These calculated values have been blurred a little, so none is exact

Calculations on Re migration by the vacancy mechanism in Ag [Fm-3m] (fcc, on Ag's site, paired with a vacancy of Ag) with approximate DFT-r2SCAN (remark: The lowest form has the vacancy as far from the guest as the definition allows, so they may repel, and be kept together only by the definition) yield a migration energy (E_m) for three-dimensional transport of 0.69 eV.